Machine-learning estimates, not calculations

surrogate r2SCAN run on cubic BN, +2 state of Pd interstitial finished: activation energy for migration = 2.01 eV
ML-estimated HSE run on 3C-SiC, C antisite on the Si site adjacent to a vanadium-for-C substitution (remark: shallow levels aren't counted) finished: (+1/+2) charge transition level above the VBM = 0.55 eV
ML-estimated HSE06 run on hexagonal La2O3, Ta_La-N_i pair finished: energy released by the reaction Ta_La(+2) + N_i(+2) → Ta_La–N_i(+4) = 0.14 eV
ML-HSE06 run on bixbyite In2O3 (Ia-3), one Mg atom in place of a host In atom and the Si-on-O substitution on neighbouring sites (remark: shallow levels aren't counted) finished: +5/+3 thermodynamic level (from VBM) = 1.87 eV
ML-estimated HSE06 run on zinc-blende GaP (F-43m), complex of In at a Ga site and a P vacancy (remark: shallow levels aren't counted) finished: location of ε(-1/-2) above the valence band edge = 2.01 eV
surrogate HSE06 run on α-Ge, Sb on the Ge site paired with a Ni_i interstitial finished: pair binding energy at total charge +1 = -0.07 eV
ML-predicted r2SCAN run on hafnon, HfSiO4, interstitially diffusing As carrying total charge +5 finished: activation energy for migration = 1.52 eV
ML-estimated HSE06 run on anatase TiO2 (I41/amd), Ba on Ti's site next to interstitial Na (remark: shallow levels aren't counted) finished: +2/+1 level relative to the VBM = 0.86 eV
ML-predicted HSE06 run on polar orthorhombic HfO2, first-neighbour pair formed by substitutional Al on the Hf site and a single Na atom replacing Hf (remark: shallow levels aren't counted) finished: -1/-2 thermodynamic level below the CBM = 4.74 eV
ML-HSE06 run on wurtzite ZnO, Mg on Zn's site next to Se on O's site (remark: shallow levels aren't counted) finished: position of the +2/+1 level above the VBM = 0.17 eV
ML-predicted HSE06 run on zinc-blende AlAs, nearest-neighbour pair of Sr occupying one Al site and one O atom in an interstitial position finished: fixed-charge binding energy for Sr_Al(-1) + O_i(0) → Sr_Al–O_i(-1) = 0.32 eV
surrogate HSE06 run on α-quartz SiO2 (P3221), Y_Si-Fe_i pair finished: binding energy when E_F lies at mid-gap = 1.64 eV
estimated HSE06 run on β-Ga2O3 (C2/m), Li_Ga-Y_Ga complex finished: binding energy with pair and constituents neutral = 0.57 eV
estimated HSE06 run on wurtzite AlN, complex of Be on the Al site and a Co_i interstitial (remark: shallow levels aren't counted) finished: position of the +1/0 level above the VBM = 2.42 eV
ML-estimated HSE06 run on c-Si, complex of a H atom at an interstitial site and an extra, interstitial Mn atom finished: energy lowering upon pairing, H_i(-1) + Mn_i(+1) → H_i–Mn_i(0) = 1.9 eV
ML-predicted HSE06 run on quartz-type GeO2, Mg_Ge substitution paired with a Na atom at an interstitial site (remark: shallow levels aren't counted) finished: energy of the +1/0 transition below the conduction band bottom = 3.61 eV